Calculated results with some random noise added

Within approximate r2SCAN, the F_O-V_O pair in charge state +1 in Sc2O3 (Ia-3) (bixbyite) (remark: At the highest saddle the closed shell isn't the lowest electronic state) is found to have a kinetic barrier to long-range diffusion (in all three dimensions) of 2.94 eV.
Vacancy-mediated Ta_Sn (V_Sn partner) carrying total charge -3 in SnO2 (P42/mnm) (rutile) was studied in approximate r2SCAN, where its long-range migration barrier (along [0 0 1]) equals 3.03 eV.
Cr migration by the interstitial mechanism in Al2O3 (R-3c) (corundum, charge +3, unpaired electrons: 3) was studied in approximate r2SCAN (remark: 1 of the search's elastic bands or relaxations gave no result, which could hide a lower path), where its migration barrier (along [0 0 1]) equals 3.13 eV.
Within approximate r2SCAN, the interstitial Fe atom, q = +1 in zinc-blende AlAs (unpaired electrons: 3) is found to have a migration energy (in all three dimensions) of 0.64 eV.
Within approximate r2SCAN, In migration by the interstitial mechanism in ZnTe (F-43m) (zinc-blende, charge +3) (remark: In r2SCAN a form with the displaced host atom further from the guest, or the host further rearranged, lies up to 0.9 eV below the lowest compact form) is found to have a diffusion barrier (in all three dimensions) of 0.66 eV.
Within approximate r2SCAN, Al(i) [+3] in bulk hexagonal BN is found to have a migration energy (within the (0 0 1) plane) of 0.58 eV.
Mn(i)^0 in HfO2 (polar orthorhombic, unpaired electrons: 1) was studied in approximate HSE06 (remark: If the spin changes on the way, to 3 unpaired electrons, the barrier in r2SCAN could be as low as 1.61 eV; If the spin changes on the way, to 3 unpaired electrons, the barrier in HSE06 could be as low as 1.47 eV), where its migration barrier (along [0 0 1]) equals 2.33 eV.
Copper migration by the interstitial mechanism in GeO2 (P3121) (α-quartz, charge +2, unpaired electrons: 1) was studied in approximate HSE06, where its hopping barrier for long-range diffusion (along [0 0 1]) equals 0.31 eV.
Diffusion of interstitial vanadium in zinc-blende gallium arsenide (F-43m, #216) (q = +2, unpaired electrons: 3) was studied in approximate r²SCAN, where its ΔEm for 3D migration equals 1.72 eV.
Within approximate r2SCAN, W atom at an interstitial site with charge +2 in LaAlO3 (R-3c) (rhombohedral, unpaired electrons: 2) (remark: If the spin changes on the way, to 0 unpaired electrons, the barrier in r2SCAN could be as low as 1.05 eV, or lower if opposite spins part; If the spin changes on the way, to 0 unpaired electrons, the barrier in HSE06 could be as low as 1.02 eV, or lower if opposite spins part) is found to have a diffusion barrier (along [1 2 -1]) of 1.69 eV.
Pt on interstitial sites carrying total charge 0 in wurtzite GaN was studied in approximate r2SCAN, where its migration barrier (within the (0 0 1) plane) equals 1.6 eV.
Within approximate r2SCAN, the +5 state of Ta atom at an interstitial site in wurtzite BeO (remark: r2SCAN's barrier changed by +0.32 eV from the smaller supercell to the larger, so it may not be converged in the cell's size; In r2SCAN another form that isn't compact lies up to 0.2 eV below the one that the barrier counts from) is found to have a migration energy (within the (0 0 1) plane) of 2.4 eV.